Estimates, from a fitted model

For each compound: ML-estimated bandgap [eV]; ML-estimated electronic dielectric constant; ML-estimated Debye θ [K]; ML-estimated volume modulus [GPa]; ML-estimated volume per atom V₀ [Å³]
Zn1.3Cd1.7P2: 0.94, 13.4, 257, 68, 20.5
Ca6TlInSb6Se17: 1.27, 10.7, 205, 38.2, 27.1
Yb0.96Sm0.04VO4: 3.77, 3.88, 423, 141, 13.01
BaAg2SnSe0.04S3.96: 1.79, 5.8, 190, 37.9, 24.9
LiAsS0.04Se1.96: 1.17, 8.9, 213, 26.7, 21.9
Zn2GaAgTe4 (I-42m): 1.44, 8.0, 203, 44.7, 28.8
AgScGeS4: 2.09, 6.6, 271, 55, 21.1
O0.85S0.15: 4.91, 2.37, 187, 6.4, 15.65